Estimated by a model fitted to DFT

We ran ML-r²SCAN+rVV10 on ZrIr3(111) (Pm-3m) grown on ThRh3(100) (Pm-3m) and found that its work of separation is 4.5 J/m².